# ML estimates for materials that may not exist (not first-principles results)

[ML-HSEsol] CaZn2P2 (space group P-3m1) (remark: without LO-TO splitting): top optical phonon = 309 cm⁻¹
[ML-r2SCAN] CaIn2TiO6 (calcium indium titanium oxide) (space group R3) (remark: without LO-TO splitting): top optical phonon = 660 cm⁻¹
[ML-r2SCAN] Na2Dy2B2TeO10 (space group P21/c) (remark: without LO-TO splitting): top optical phonon = 1403 cm⁻¹
[ML-r2SCAN+U] Fe5VRbTe4S2 (space group P4/mmm) (remark: without LO-TO splitting): top optical phonon = 364 cm⁻¹
[ML-PBEsol+U] As2Ru2O7 (space group P4_2/nbc) (remark: without LO-TO splitting): top optical phonon = 814 cm⁻¹
[ML-r2SCAN] Os2Gd6Ca7I2O24 (space group Fd-3m) (remark: without LO-TO splitting): top optical phonon = 735 cm⁻¹
[ML-r2SCANh] ZrEuSi2O7 (space group C2) (remark: without LO-TO splitting): top optical phonon = 1054 cm⁻¹
[ML-r2SCAN] BiSn2Ga2AlO12 (space group P-42_1m) (remark: without LO-TO splitting): top optical phonon = 788 cm⁻¹
[ML-r2SCAN] InAlTa2MgO9 (space group P1) (remark: without LO-TO splitting): top optical phonon = 852 cm⁻¹
[ML-r2SCAN] FeCuBa2O3S (space group P4/nmm) (remark: without LO-TO splitting): top optical phonon = 592 cm⁻¹
[ML-r2SCAN+rVV10] In14Si11TeS38 (space group I-4) (remark: without LO-TO splitting): top optical phonon = 593 cm⁻¹
[ML-r2SCAN] BaLaScSnO6 (space group Pmc21) (remark: without LO-TO splitting): top optical phonon = 714 cm⁻¹
[ML-r2SCAN+U] NaMo3O8 (sodium molybdenum oxide) (space group C2/m) (remark: without LO-TO splitting): top optical phonon = 961 cm⁻¹
[ML-r2SCAN+rVV10] PbS3 (space group Aea2) (remark: without LO-TO splitting): top optical phonon = 567 cm⁻¹
[ML-r2SCAN+rVV10] Hg4Ca2Te3S3 (space group Cmc2_1) (remark: without LO-TO splitting): top optical phonon = 303 cm⁻¹
[ML-r2SCAN+U] Cs6Ti10Cl27 (cesium titanium chloride) (space group Cmme) (remark: without LO-TO splitting): top optical phonon = 354 cm⁻¹
[ML-r2SCAN] huntite-type thulium aluminium borate (remark: without LO-TO splitting): top optical phonon = 1354 cm⁻¹
[ML-r2SCAN] Ra4InTaO8 (space group Cmmm) (remark: without LO-TO splitting): top optical phonon = 742 cm⁻¹
[ML-r2SCAN+U] Mn12SrBaSe8O30 (space group Cmm2) (remark: without LO-TO splitting): top optical phonon = 824 cm⁻¹
[ML-r2SCAN] Pr3Si2O7Cl3 (space group P2_1) (remark: without LO-TO splitting): top optical phonon = 1048 cm⁻¹
[ML-r2SCAN] Al5P3Te2S (space group Pmc21) (remark: without LO-TO splitting): top optical phonon = 487 cm⁻¹
[ML-r2SCAN] Sr4N2S (space group P2_13) (remark: without LO-TO splitting): top optical phonon = 436 cm⁻¹
[ML-r2SCAN] ZnCePN (space group R-3m) (remark: without LO-TO splitting): top optical phonon = 489 cm⁻¹
[ML-r2SCAN] Sc2SbSe (space group P4/mmm) (remark: without LO-TO splitting): top optical phonon = 228 cm⁻¹